Cs3 La2 O6 Y1 (C2/m) by ML-r2SCAN meta-GGA => hole mass 2.5 m_e